Estimates, from a fitted model

For each compound: ML-estimated electron work function [electronvolts]; ML-estimated thermal conductivity [W/(m K)]; ML-estimated enthalpy of formation ΔH_f [eV/atom]; ML-estimated volume per atom [Å³]; ML-estimated compression modulus [GPa]
Nb0.8237Mo0.0083B2 = 4.49 79 -0.71 9.01 277
CH5N2GeBr3 = 5.03 1.2 -0.42 16.69 10.6
Pt0.95O0.05 = 5.80 41 0.02 14.89 277
Ca0.96Gd0.04 = 2.84 72 -0.03 43.6 18.7
HgICl = 5.26 0.43 -0.53 34.1 13.3
hexagonal Os0.96Fe0.04 [P63/mmc] = 5.18 80 -0.02 13.95 400
BiAg3S3 = 5.08 0.28 -0.21 22.1 32.2
In2Y4Ba6S3N8 = 3.21 1.7 -1.4 21.1 73
Mn0.2Fe0.8O1.96 = 6.46 7.0 -1.5 10.29 158
MnBaSeF = 3.52 3.1 -2.4 22.2 53
Hf0.59Zr0.41B2 = 4.21 110 -1.1 9.96 247
nickel mononitride (NiN) = 5.21 42 0.13 8.90 200
Pt0.11Pd0.89 = 5.33 63 -0.03 14.81 207
Yb2S0.03Se2.97 = 4.28 1.4 -1.9 25.6 67
Fe3Sb6O11 = 4.70 2.5 -1.4 15.72 50.0
GeTe0.9S0.1 = 4.81 1.2 -0.22 26.7 36.3